Estimated by a model fitted to DFT

| Formula | Method | Remark | Interfacial work of separation [J/m^2] |
|---|---|---|---|
| Pt2Si3(0001)/B6P(0001) interface | ML-r2SCAN+rVV10 | this method failed a lab check: work of separation | 3.18 |
| TbMg(110)/Sb2S3(101) interface | ML-r2SCAN+rVV10 | this method failed a lab check: work of separation | 2.34 |
| CuSe2(101)/GeS(100) interface | ML-r2SCAN+rVV10 | this method failed a lab check: work of separation | 0.34 |
| TaB2(10-11)/PtAs2(110) interface | ML-r2SCAN+rVV10 | this method failed a lab check: work of separation | 2.16 |
| Co2MnSn(111)/B(10-11) interface | ML-r2SCAN+rVV10 | this method failed a lab check: work of separation | 4.25 |
| Pnma Ru4Si3(001) on R-3c LaAlO3(01-12) | ML-r2SCAN+rVV10 | this method failed a lab check: work of separation | 1.57 |
| Mg(10-10)/KHoS2(0001) interface | ML-r2SCAN+rVV10 | this method failed a lab check: work of separation | 0.2 |
| AlB2-type YSi2(10-10)/DyH2(110) interface | ML-r2SCAN+rVV10 | - | 1.38 |
| Nb5Te4(100)/NiSi2(111) interface | ML-r2SCAN+rVV10 | - | 0.55 |
| Co(0001) on TaN(10−11) (ε-TaN structure) | ML-r2SCAN+rVV10 | this method has passed no lab check, and failed one on pairs that react | 3.46 |
| cubic TaN(100)/Fe3Al2Si4(001) interface | ML-r2SCAN+rVV10 | - | 3.15 |
| Cmcm BaPd(010) on Fd-3m Ag2MoO4(110) | ML-r2SCAN+rVV10 | this method failed a lab check: work of separation | 1.95 |